Predictions of a model fitted to DFT for materials that may not exist.

SrTi(VO4)2 in C2/m was studied in ML-DFT-HSE06, where its electronic permittivity equals 3.82.
Within ML-DFT-HSE06, rhombohedral zinc zirconate in R3c, rhombohedral is found to have an electronic permittivity of 4.23.
orthorhombic Sr₅Zr₃F₂₂ in P2₁2₁2, orthorhombic was studied in ML-DFT-HSE06, where its electronic permittivity equals 2.35.
trigonal Ca₂I₃ in P3̄m1, trigonal was studied in ML-DFT-r2SCAN, where its electronic permittivity by r2SCAN equals 3.98.
Within ML-r2SCAN and r2SCAN+rVV10, monoclinic Cs₂Te₂S in Cc, monoclinic is found to have an electronic permittivity of 6.03.
monoclinic LiNiF₅ in C2/c, monoclinic was studied in ML-DFT-HSE06, where its electronic permittivity equals 2.81.
Within ML-r2SCAN and r2SCAN+rVV10, Ga2SbAs in P-4m2 is found to have an electronic permittivity of 13.9.
Within ML-DFT-HSE06, trigonal rubidium tellurite in P3̄, trigonal is found to have an electronic permittivity of 2.64.
Within ML-DFT-r2SCAN, rhombohedral La₂HfSiN₂O₄ in R3, rhombohedral is found to have an electronic permittivity by r2SCAN of 5.29.
orthorhombic RbAuSe in Cmcm, orthorhombic was studied in ML-r2SCAN and r2SCAN+rVV10, where its electronic permittivity equals 4.56.
tetragonal Cs₃Ca₂Cl₇ in I4/mmm, tetragonal was studied in ML-r2SCAN and r2SCAN+rVV10, where its electronic permittivity equals 2.59.
monoclinic KCaCdAlS₄ in Pc, monoclinic was studied in ML-DFT-r2SCAN, where its electronic permittivity by r2SCAN equals 4.06.
orthorhombic Rb₃Tl₃Hg₃Pd₃I₁₄ in P2₁2₁2₁, orthorhombic was studied in ML-DFT-HSE06, where its electronic permittivity equals 5.34.
triclinic MgFeSn₂O₆ in P1, triclinic was studied in ML-r2SCAN+U+rVV10 and HSE06, where its electronic permittivity equals 3.86.
Cs11LiBi3RhCl24 in R-3m was studied in ML-DFT-HSE06, where its electronic permittivity equals 2.89.
Within ML-DFT-HSE06, tetragonal CuNiSn₃O₈ in P4̄2m, tetragonal is found to have an electronic permittivity of 3.99.